Estimated by a model fitted to DFT

Task: estimate the surrogate DFT-HSE06 result for a V_Hf-I_O pair in monoclinic hafnium(IV) oxide (space group P21/c) (remark: shallow levels aren't counted).
Answer: (3+/+) transition level above the valence band 1.57 eV